Surrogate-model predictions

## R-3m Sr3P2O8(0001) on I4/mmm K2HgO2(001)
surrogate r²SCAN+rVV10 results
interface separation energy: 0.6 J m-2

## C15 NdMg2(111)/cementite-type Cr3C(010)
surrogate r²SCAN+rVV10 results
interface separation energy: 3.51 J m-2

## TaN(10-10) (P-6m2)/tetragonal Cu2ZnSiTe4(110)
surrogate r²SCAN+rVV10 results
remark: this method failed a lab check: work of separation
interface separation energy: 0.68 J m-2

## P-6m2 ZrTe(11-20) on Cmc21 WP2(021)
surrogate r²SCAN+rVV10 results
interface separation energy: 1.99 J m-2

## tetragonal WSi2(110)/WC-type ZrTe(10-10)
surrogate r²SCAN+rVV10 results
interface separation energy: 1.2 J m-2

## cubic MgSe(100)/monoclinic ZnAs2(100)
surrogate r²SCAN+rVV10 results
interface separation energy: 0.42 J m-2

## α-V2C(010)/rhombohedral PdCoO2(01-12)
surrogate r²SCAN+rVV10 results
interface separation energy: 3.49 J m-2

## α-V3S(100)/trirutile MgSb2O6(100)
surrogate r²SCAN+rVV10 results
remark: this method failed a lab check: work of separation
interface separation energy: 4.08 J m-2

## hexagonal LaZn5(0001)/cubic RbBr(110)
surrogate r²SCAN+rVV10 results
remark: this method failed a lab check: work of separation
interface separation energy: 0.48 J m-2

## Im-3m Li(110) on Pnma Ru2Si(010)
surrogate r²SCAN+rVV10 results
interface separation energy: 2.4 J m-2

## Cmce LaOS(110) on P63mc InN(10-10)
surrogate r²SCAN+rVV10 results
interface separation energy: 1.53 J m-2

## trigonal ZrTe2(0001)/C40 NbGe2(10-10)
surrogate r²SCAN+rVV10 results
interface separation energy: 1.1 J m-2

## rhombohedral AgScO2(0001)/orthorhombic LaScO3(001)
surrogate r²SCAN+rVV10 results
interface separation energy: 1.13 J m-2

## tetragonal Nb3B2(110)/cubic LaNi2(111)
surrogate r²SCAN+rVV10 results
interface separation energy: 3.41 J m-2

## TiSi2(010) (Fddd)/cubic CaO(100)
surrogate r²SCAN+rVV10 results
remark: this method failed a lab check: work of separation
interface separation energy: 0.9 J m-2

## bcc Nb(100)/fcc Pd(110)
surrogate r²SCAN+rVV10 results
interface separation energy: 4.93 J m-2